Rough figures, taken from calculations and perturbed at random.

This section concerns Sn migration by the interstitial mechanism in AlN (P63mc, wurtzite, charge +4) (remark: r2SCAN's barrier changed by -0.40 eV from the smaller supercell to the larger, so it may not be converged in the cell's size; In r2SCAN a form with the displaced host atom further from the guest, or the host further rearranged, lies up to 0.5 eV below the lowest compact form), whose upper bound on the migration barrier (in all three dimensions) in approximate DFT-r2SCAN is 2.5 eV.
The approximate DFT-r2SCAN data give the partition energy (inside Ge less inside Si) for Zn_Ge or Zn_Si at the Ge/Si(111) interface (2D concentration of 1.95×10¹⁴ atoms per cm²) as about -0.9 eV.
Modelling a N-on-O substitution paired with a Sn-on-Hf substitution in monoclinic hafnia (remark: some electrons of N_O–Sn_Hf(-3) may be the host's own) with approximate DFT-HSE06, one finds that the transition level above valence band (-1/-3) is about 5.4 eV.
Method: approximate r²SCAN (VASP, relaxed); property: shift of the electron barrier; structure: the B dopant occupying Si site 1 in layer 4 of an amorphous Ti0.33(Si,Ge)0.67 contact to Si0.5Ge0.5 (1 Ge and 3 Si nearest neighbors, sample 4); value: 0.65 eV.
Property: unrelaxed work of separation; system: monolayer SnSe2 in contact with NbS2; approximate r²SCAN+rVV10 value: 0.2 J/m².
[approximate DFT-HSE06] The segregation energy (from the interior of Si0.75Ge0.25) for interstitial F at the Si/Si0.75Ge0.25(001) interface (2D concentration of 1.66×10¹⁴ atoms per cm²) (remark: the alloy is an ordered stand-in) is about 0.0 eV.
If approximate DFT-r2SCAN is used for Mn-doped Ir at 850 K, the resulting free energy of segregation to grain boundaries is about 0.2 eV.
Result for a C-on-O substitution paired with a Si-on-Hf substitution in monoclinic HZO (HfZrO4) (Pc, ordered mixed crystal), approximate DFT-HSE06 level, binding energy (positive if they attract) (between neutral defects): 1.82 eV.
The conduction offset (film less substrate) obtained with approximate r²SCAN+rVV10 with HSE06 band edges for a tetragonal ZnSiAs2 (101)/hexagonal InGaO3 (11-20) stack is 1.1 eV.
